Within ML-DFT (r2SCAN), the (101) face of Hf<sub>2</sub>Mn<sub>4</sub>Pb<sub>3</sub> [I4/mmm, tetragonal] is found to have a workfunction of 4.00 eV.
Within ML-DFT-PBEsol, the (100) face of Co<sub>2</sub>Pt [I4<sub>1</sub>/amd, tetragonal] is found to have a workfunction of 4.96 eV.
Within ML-r2SCAN+rVV10, the (11-21) face of NbGaGe [P3<sub>2</sub>12, trigonal] is found to have a workfunction of 4.35 eV.
The (10-11) face of BaAg<sub>2</sub> [P6/mmm, hexagonal] was studied in ML-r2SCAN+rVV10, where its workfunction equals 2.81 eV.